ML estimates for real and hypothetical materials (not calculations):

We ran ML-r2SCAN+rVV10 with HSE06 band edges on the CuAl2-type FeSn2(110)/rhombohedral MoS2(0001) interface (remark: this method failed a lab check) and found that its electron barrier is 0.53 eV. When Mo5Mn5Ca6 [Amm2] is calculated with ML-r²SCAN, the estimated band gap is 0.00 eV.